At the ML-r²SCAN+rVV10 level, Pm-3m KZnF3(100) on Fd-3m Si(100), fit 4 (remark: this method failed a lab check) shows a work of separation (WoS) of 1.22 J m-2.
At the ML-r²SCAN+rVV10 level, orthorhombic AlInN2 (100) [wurtzite (11-20)] on tetragonal ZnP2 (001), coincidence cell 2 (remark: this method failed a lab check) shows a work of separation (WoS) of 1.42 J m-2.